Estimates for ideal, clean interfaces

{"compound": "R-3m As(0001) on C2/c MgGeO3(11-1)", "method": "ML-r²SCAN+rVV10", "remark": "this method failed a lab check: work of separation", "work of interfacial separation [J m-2]": 0.49}
{"compound": "copper tantalum sulfide (100) [P-43m] deposited on Cu3VS4 (100) [P-43m]", "method": "ML-r²SCAN+rVV10", "work of interfacial separation [J m-2]": 1.35}
{"compound": "Nb3Au (110) [Pm-3n] deposited on potassium selenide (110) [Fm-3m]", "method": "ML-r²SCAN+rVV10", "remark": "this method failed a lab check: work of separation", "work of interfacial separation [J m-2]": 1.22}
{"compound": "PtCoO2 (11-20) [R-3m] deposited on yttrium phosphide (100) [Fm-3m]", "method": "ML-r²SCAN+rVV10", "work of interfacial separation [J m-2]": 1.85}